- V4CrAu3 [P4/mmm]: ML-r2SCAN imaginary part of the interband dielectric function at 3 eV 19.5
- CoAu3Zn6 [P3m1, No. 156]: ML-r2SCAN imaginary part of the interband dielectric function at 3 eV 12.9
- CaAl2Sn8 [C2/m]: ML-r2SCAN imaginary part of the interband dielectric function at 3 eV 13.2
- Ti5Si2Te [I4/mcm, No. 140]: ML-r2SCAN imaginary part of the interband dielectric function at 3 eV 12.7
- SrSnB [Cm, No. 8]: ML-r2SCAN+rVV10 imaginary part of the interband dielectric function at 3 eV 10.1
- Ba3Au4In4 [R32, No. 155]: ML-r2SCAN imaginary part of the interband dielectric function at 3 eV 9.0
- Ba2GaAl2 [C2/m]: ML-r2SCAN imaginary part of the interband dielectric function at 3 eV 12.5
- Ba3Mg2Ag2Au4 [P-3m1, No. 164]: ML-r2SCAN imaginary part of the interband dielectric function at 3 eV 4.24